# Values estimated by a neural network for real and hypothetical materials (not first-principles results)

Calculations on an InAs0.625P0.375/Al0.625Ga0.375As0.8125Sb0.1875 heterostructure on GaAs(001) with ML-HSE06 with spin–orbit coupling (remark: this method failed a lab check) yield a hole barrier from the first layer into the second of 0.13 eV. With ML-HSE06 with spin–orbit coupling, we obtain for an In0.4375Ga0.5625As0.625P0.375/Al0.4375Ga0.5625As0.75Sb0.25 heterostructure on AlAs0.125P0.875(001) (remark: this method failed a lab check) a hole barrier from the first layer into the second of -0.27 eV.